# Approximate values from a learned model for real and hypothetical materials (not simulated directly)

When Fe2RhBi [F-43m] is calculated with ML-r2SCAN, the formation energy with SOC is 0.16 eV per atom.
We ran ML-r2SCAN on K2NpO4 (potassium neptunium oxide) [I4/mmm, #139] and found that its formation energy with SOC is -2.69 eV per atom.
We ran ML-r²SCAN+rVV10 on C8H12SiMnBrN4S2 [C2/m, #12] and found that its formation energy with SOC is -0.21 eV per atom.
When AgCr4CsTaV [Pmmm, #47] is calculated with ML-r2SCAN, the formation energy with SOC is 0.16 eV per atom.